Sc₃O₃(AsO₄) (No. 160) | ML-r²SCAN shifted to the HSE06 gap | onset of direct absorption at 1 per μm: 6.35 eV
Li₅PaS₅ (No. 12) | ML-r²SCAN shifted to the HSE06 gap | onset of direct absorption at 1 per μm: 3.27 eV
Sc₂O₂Se (No. 70) | ML-r²SCAN shifted to the HSE06 gap | onset of direct absorption at 1 per μm: 3.39 eV
Na₂PtC₂ (No. 164) | ML-r²SCAN shifted to the HSE06 gap | onset of direct absorption at 1 per μm: 1.04 eV
SrN2I2 (C2/m) | ML-r²SCAN+rVV10 shifted to the HSE06 gap | onset of direct absorption at 1 per μm: 5.72 eV
BaAg₂SiTe₂S₂ (No. 5) | ML-r²SCAN+rVV10 shifted to the HSE06 gap | onset of direct absorption at 1 per μm: 2.30 eV
C₆H₁₂O₂ (No. 2) | ML-r²SCAN+rVV10 shifted to the HSE06 gap | onset of direct absorption at 1 per μm: 7.62 eV
AgBa(SO₄)F (No. 2) | ML-r²SCAN+U shifted to the HSE06 gap | onset of direct absorption at 1 per μm: 5.80 eV
Cs12UZn3O12 (P1) | ML-r²SCAN+rVV10 shifted to the HSE06 gap | onset of direct absorption at 1 per μm: 3.63 eV
Cs₄Li₂BiSb (No. 38) | ML-r²SCAN+rVV10 shifted to the HSE06 gap | onset of direct absorption at 1 per μm: 1.49 eV
Ba2FeCrO6 (P1) | ML-r²SCAN+U shifted to the HSE06 gap | onset of direct absorption at 1 per μm: 2.09 eV
CaHgAl₂H₈ (No. 148) | ML-r²SCAN+rVV10 shifted to the HSE06 gap | onset of direct absorption at 1 per μm: 3.65 eV
RbHgCuF₆ (No. 5) | ML-r²SCAN shifted to the HSE06 gap | onset of direct absorption at 1 per μm: 3.24 eV
Cd₃Rh₂Ge₃O₁₂ (No. 230) | ML-r²SCAN shifted to the HSE06 gap | onset of direct absorption at 1 per μm: 3.58 eV
RbPdCr₂O₈ (No. 14) | ML-r²SCAN shifted to the HSE06 gap | onset of direct absorption at 1 per μm: 1.88 eV
C₈H₁₂CaN₂O₄Cr (No. 26) | ML-r²SCAN+rVV10 shifted to the HSE06 gap | onset of direct absorption at 1 per μm: 4.43 eV